Estimates for ideal, clean interfaces

At the estimated r²SCAN+rVV10 level, Fm-3m ScSb(100) on I4/mcm Pt3Ge(211) shows a work of separation of 2.2 J/m².

According to estimated r²SCAN+rVV10, R-3c AlF3(0001) on Pnma BaCu2Se2(001) has a work of separation of 1 J/m².

At the estimated r²SCAN+rVV10 level, Pm-3m YPt3(110) on Pm-3m Ti3InN(100) shows a work of separation of 4.4 J/m².

According to estimated r²SCAN+rVV10, the P6_3/mmc lutetium(10-11)/Fm-3m sodium hydride (100) interface (remark: this method failed a lab check: work of separation) has a work of separation of 1.1 J/m².

According to estimated r²SCAN+rVV10, the P-6m2 molybdenum monocarbide (10-11)/Pm-3m NdCd(100) interface has a work of separation of 3.4 J/m².

At the estimated r²SCAN+rVV10 level, the P6_3/mmc cadmium(0001)/F-43m beryllium selenide (110) interface (remark: this method failed a lab check: work of separation) shows a work of separation of 0.4 J/m².

According to estimated r²SCAN+rVV10, the R-3 antimony triiodide (0001)/P4mm lead titanate (100) interface has a work of separation of 0.4 J/m².

According to estimated r²SCAN+rVV10, the R3m nickel(II) sulfide (11-20)/P-3m1 dititanium oxide (01-11) interface has a work of separation of 3 J/m².